Predictions of a model fitted to DFT for materials that may not exist (not simulated directly).

| Crystal | Space group | Method | Sunlight absorbed by an opaque piece [%] |
|---|---|---|---|
| Sr$_2$Al$_3$ | Fdd2, #43 | ML-DFT-r2SCAN | 39 |